Estimates from a network trained on simulations for real and hypothetical materials:

ML-r2SCAN, quasi-harmonic to first order run on Ca₄Al₂₀Zn₂₁ (Immm, #71) finished: direction-averaged linear expansion coefficient αL(300 K) computed with the r2SCAN functional = 17 10⁻⁶/K
ML-r2SCAN run on FeTi₃O₇ (P-1, #2) finished: compression modulus = 197 GPa
ML-r2SCAN run on AuInHfF₆ (P-42m, #111) finished: static k value = 15
ML-r2SCAN+rVV10 run on bilayer Mg₂BiTe₂ (remark: this method failed a lab check) finished: interlayer separation energy = 0.28 J/m2
ML-r2SCAN+rVV10 run on ThCu₂ (P6/mmm, #191), (11-22) surface plane finished: E_surf = 1.6 J/m2
an ML model of the study of adsorption in HSE06 (starting from r2SCAN's structures) run on Sc4B (R-3m), (01-15) surface finished: E_ads of OH (HSE06) = -2.9 eV
ML-HSE06 + SOC run on Si₁₋ₓSnₓ (x = 0.125)–Si₀.₀₆₂₅Ge₀.₈₄₃₇₅Sn₀.₀₉₃₇₅ heterointerface, strained to Ge (001) (remark: this method failed a lab check) finished: conduction-band edge of Si₀.₀₆₂₅Ge₀.₈₄₃₇₅Sn₀.₀₉₃₇₅ above that of Si₀.₈₇₅Sn₀.₁₂₅ = 0.5 eV
ML-r2SCAN run on Ti18MnGa3Ge2 (P-4) finished: rigidity modulus = 58 GPa
ML-r2SCAN run on Hf₂OSb₃ (P-4m2, #115) finished: compression modulus = 100 GPa
ML-r2SCAN+rVV10 run on NaRbVS3 (C2/m) finished: hole effective mass = 6 m0
ML-r2SCAN with HSE06 band edges run on Sr₂NbN₃ (C2/c, #15), nitrogen vacancy (remark: further charges may be stable) finished: (−/0) level relative to the valence band maximum = 3.0 eV
an ML model of the study of adsorption in HSE06+D4 (starting from r2SCAN's structures) run on PaMn₂Sn (Cmcm, #63), (131) surface plane finished: energy change on fluorine adsorption using the HSE06 hybrid functional with Grimme's D4 dispersion = -2.2 eV